Values estimated by a neural network for known or invented materials (not simulated directly).

Hf6Sc5Ga5Rh (space group P-62m) | ML-r2SCAN | bulk over shear modulus 1.81
Ra2BiAlO5 (space group Pbam) | ML-r2SCAN+rVV10 | bulk over shear modulus 1.93
AgVPtO4 (space group Imma) | ML-r2SCAN+U | bulk over shear modulus 5.39
Mg5Pt4O (space group P4/mmm) | ML-r2SCAN | bulk over shear modulus 2.35
Ti7Mo2W3C10 (space group Immm) | ML-r2SCAN | bulk over shear modulus 1.46
CeTiBiP3Pt4 (space group I-4) | ML-r2SCAN | bulk over shear modulus 3.53
PrNi2Be2C (space group I4/mmm) | ML-r2SCAN | bulk over shear modulus 2.32
SrCo2As2 (space group I4/mmm) | ML-r2SCAN | bulk over shear modulus 1.75
Si10H8I2N2O2Pb (space group C2/c) | ML-r2SCAN+rVV10 | bulk over shear modulus 1.83
MgPa2Nb2InC2 (space group Cm) | ML-r2SCAN | bulk over shear modulus 1.94
Ca4SiRh3 (space group P4/mmm) | ML-r2SCAN | bulk over shear modulus 2.30
Ti3CuC (space group Pm-3m) | ML-r2SCAN | bulk over shear modulus 1.45
Hf3RuZn2 (space group Cmmm) | ML-r2SCAN | bulk over shear modulus 2.26
CuPd5Sb (space group P4/mmm) | ML-r2SCAN | bulk over shear modulus 3.42
Sc4CoGe2Zn (space group R-3m) | ML-r2SCAN | bulk over shear modulus 1.68
PbGeS (space group Pca21) | ML-r2SCAN | bulk over shear modulus 1.76